Machine-learning estimates, not calculations

formula, space group, case, theory, remark, result
hafnium oxide (HfO₂), #29, Sn(Hf)-Ti(Hf) associate, ML-estimated HSE, shallow levels aren't counted, (−3/−4) charge transition level below the CBM 0.59 eV
h-BN, P63/mmc, As on N's site next to Mg on B's site, estimated HSE, shallow levels aren't counted, (+3/+2) charge transition level below the CBM 4.81 eV
alpha-Al₂O₃, #167, pair made of the C interstitial and the vanadium interstitial, estimated HSE, shallow levels aren't counted, (−1/−2) charge transition level below the CBM 0.65 eV
zinc oxide (ZnO), -, Va(O)-Mnᵢ associate, ML-predicted HSE, shallow levels aren't counted, donor ionization energy (+1/0) 0.26 eV